Crystal & Method & Remark & low-frequency dielectric constant \\
\hline
amorphous Nb81B8Ca8Mg3 oxide & ML-r²SCAN & a learned potential made the glass & 21 \\